Rough figures, taken from calculations and perturbed at random.

The approximate HSE06 functional places the energy change on moving the impurity from bulk germanium to the interface for Mg_Ge or Mg_Si at the Ge/Si(110) interface (1.59 x 10^14 cm^-2) at about 0.0 eV.
Note that the approximate HSE06 + spin-orbit coupling CBM of ZnSe relative to GaAs for GaAs/ZnSe on GaAs(110) (remark: this method failed a lab check: barrier for electrons) is about 0.08 eV.
Based on approximate r²SCAN, the diffusivity activation energy EA for diffusion of the Sn(Pt)-V(Pt) complex in platinum (Pt) is estimated at 1.9 eV.
The predicted complex binding energy (> 0 is attractive) for Fermi level at the host's own trapped hole's level for the complex formed by Al substituting for La and Sr substituting for La (AlLa–SrLa) in hexagonal lanthanum oxide (remark: the host may rearrange around Al_La–Sr_La(+1); the host may rearrange around Sr_La(+1)), using approximate HSE06, is 0.54 eV.
